According to ML-r2SCAN+rVV10, the hexagonal AuSn (10-11)/monoclinic Y₂Si₂O₇ (110) interface, fit 2 (remark: this method failed a lab check) has a work of separation of 0.65 J/m2.
At the ML-r2SCAN+rVV10 level, P63/mmc VP(10-10) on P4/nmm SnO(001) (remark: this method failed a lab check) shows a work of separation of 0.62 J/m2.
At the ML-r2SCAN+rVV10 level, Fm-3m Pt(111) on P-3m1 Rb2PtC2(11-20) (remark: this method failed a lab check) shows a work of separation of 1.48 J/m2.
At the ML-r2SCAN+rVV10 level, the rock-salt MgO (100)/cubic ScS (100) interface (remark: this method failed a lab check) shows a work of separation of 0.64 J/m2.
At the ML-r2SCAN+rVV10 level, the fcc Ni (100)/X₁-La₂SiO₅ (100) interface (remark: this method failed a lab check) shows a work of separation of 1.30 J/m2.
At the ML-r2SCAN+rVV10 level, the monoclinic Ir₄Si₅ (001)/tetragonal BaTiO₃ (100) interface, fit 2 (remark: this method failed a lab check) shows a work of separation of 2.24 J/m2.
At the ML-r2SCAN+rVV10 level, the cubic GaAs (111)B/PbFCl-type BaHCl (001) interface (remark: this method failed a lab check) shows a work of separation of 0.47 J/m2.
According to ML-r2SCAN+rVV10, Pca21 CoAsS(010) on P41212 SiO2(001) (remark: this method failed a lab check) has a work of separation of 1.35 J/m2.
According to ML-r2SCAN+rVV10, the orthorhombic PdSi (101)/cubic BaSnO₃ (110) interface (remark: this method failed a lab check) has a work of separation of 1.76 J/m2.
At the ML-r2SCAN+rVV10 level, the tetragonal AgGaSe₂ (103)/hexagonal Na₃P (0001) interface, fit 2 (remark: this method failed a lab check) shows a work of separation of 0.97 J/m2.
At the ML-r2SCAN+rVV10 level, the hexagonal WN (10-10)/monoclinic HfO₂ (10-1) interface (remark: this method failed a lab check) shows a work of separation of 1.51 J/m2.
At the ML-r2SCAN+rVV10 level, the tetragonal Nb₃Si₂ (110)/rhombohedral La₂GeI₂ (0001) interface (remark: this method failed a lab check) shows a work of separation of 0.84 J/m2.
According to ML-r2SCAN+rVV10, the rhombohedral NaInS₂ (10-14)/c-BN (100) interface, fit 2 (remark: this method failed a lab check) has a work of separation of 1.06 J/m2.
According to ML-r2SCAN+rVV10, the hexagonal Dy (10-10)/orthorhombic BaTiO₃ (100) interface (remark: this method failed a lab check) has a work of separation of 3.01 J/m2.
According to ML-r2SCAN+rVV10, Pnma Ni2Si(001) on Ibam SiSe2(100) (remark: this method failed a lab check) has a work of separation of 0.76 J/m2.
According to ML-r2SCAN+rVV10, the cubic ZrN (100)/cubic Xe (111) interface (remark: this method failed a lab check) has a work of separation of 0.22 J/m2.
At the ML-r2SCAN+rVV10 level, the tetragonal Ti₅Si₄ (001)/tetragonal SnO₂ (101) interface (remark: this method failed a lab check) shows a work of separation of 3.73 J/m2.
At the ML-r2SCAN+rVV10 level, the hexagonal Mn₅Ge₃ (0001)/tetragonal MnIr (110) interface (remark: this method failed a lab check) shows a work of separation of 3.68 J/m2.
At the ML-r2SCAN+rVV10 level, the orthorhombic CuTe (001)/tetragonal CuInS₂ (101) interface (remark: this method failed a lab check) shows a work of separation of 0.24 J/m2.
At the ML-r2SCAN+rVV10 level, the trigonal NiTe₂ (0001)/tetragonal K₂HgO₂ (101) interface (remark: this method failed a lab check) shows a work of separation of 0.25 J/m2.
According to ML-r2SCAN+rVV10, the rock-salt TbN (100)/cubic CuCl (110) interface (remark: this method failed a lab check) has a work of separation of 1.00 J/m2.
According to ML-r2SCAN+rVV10, the tetragonal SrGa₄ (112)/rhombohedral LaCuO₂ (01-12) interface (remark: this method failed a lab check) has a work of separation of 0.87 J/m2.
At the ML-r2SCAN+rVV10 level, Fm-3m Pt(111) on Fm-3m MgO(100), fit 2 (remark: this method failed a lab check) shows a work of separation of 0.99 J/m2.
According to ML-r2SCAN+rVV10, the cubic Ta₃Al₂C (100)/tetragonal Ba₂HfS₄ (001) interface (remark: this method failed a lab check) has a work of separation of 1.51 J/m2.